tetragonal LiNi2Ge2Si [#139] by ML-r²SCAN -> ν 0.334
monoclinic Bi2Ti4O11 [#15], H interstitial (H_{i}) by ML-HSE06 (remark: further charges may be stable) -> trap depth Ec − Et (+1/0) 0.12 eV